Estimates, from a fitted model

For each compound: ML-estimated electron work function [eV]; ML-estimated bulk modulus [GPa]; ML-estimated enthalpy of formation [eV/atom]
GaCrS3: 5.35 44 -0.92
Sb3O4: 5.11 27 -1.46
CoK2I4: 4.28 11 -1.11
Ni4Ba5As4: 2.16 55 -0.84
C8BrO2F3: 5.33 10 -0.46
SeTe2: 5.01 20 -0.03
Sr0.75La0.25B6: 2.57 160 -0.45
molybdenum monocarbide: 4.98 350 -0.19
PSe2: 5.03 16 -0.16
Sr3BiCu3: 2.72 37 -0.35
rhombohedral Na0.02Li0.38CoO2 [R-3m, rhombohedral]: 5.56 100 -1.39
hexagonal Zn1.68Sn0.32N2 [P6_3mc, hexagonal]: 4.64 150 -0.08
NaHf2: 3.04 50 0.05
TlTb0.43Sb0.57Te2: 4.61 34 -0.59
BaSiAg2Te4: 5.00 32 -0.63
PtHg4Al: 4.23 77 -0.22